Compound & Symmetry & Case & Method & Remark & Result \\
\hline
bct In & - & dilute limit of Cu doping & ML-DFT-r2SCAN & - & solution energy E$_{sol}$ (elemental solute reference) 0.77 eV \\
monolayer MoSSe (Se side down) on Hf(0001) & - & - & ML-r²SCAN+rVV10 & - & rigid work of separation 2.12 J/m² \\
SrCaPo$_{2}$ & R$\bar{3}$m & - & ML-DFT-r2SCAN & - & lattice contribution to the thermal conductivity at 300 K (directional average, single isotope per element, r2SCAN + BTE) 4.4 W/mK \\
SnSc2SbO7Cl & P21 & (010) surface & ML-DFT-r2SCAN & - & specific surface energy 0.72 J/m² \\
La$_{2}$AgSn$_{2}$ & C2/m & - & ML-DFT-r2SCAN & - & unscreened plasma frequency 1.65 eV \\
Ta$_{4}$W$_{3}$Pt & Pmmm & - & ML-DFT-r2SCAN & - & unscreened plasma frequency 4.63 eV \\
FeLa$_{2}$N$_{3}$SiTi & #194 & - & ML-DFT-PBEsol & - & incompressibility 159 GPa \\
YV$_{2}$P$_{2}$S & P4mm & - & ML-DFT-r2SCAN & - & room-temperature resistivity 48 uOhm cm \\
TiSi deposited on F-terminated diamond(100) & - & - & ML-DFT-r2SCAN & - & areal energy density of the interface -2.26 J/m² \\
K2CuAlF6 & Fm-3m & - & ML-DFT-HSE06 & - & predicted E$_{g}$ 3.56 eV \\
Rb$_{3}$Ca$_{2}$Br$_{2}$Cl$_{5}$ & C2/m & - & ML-r²SCAN+rVV10 & - & m$_{e}$* 0.45 m₀ \\
CaTiO$_{3}$(010) contacted by TiN(100) & - & - & ML-r²SCAN+rVV10 with HSE06 band edges & this method failed a lab check & barrier height Φ$_{Bn}$ 0.15 eV \\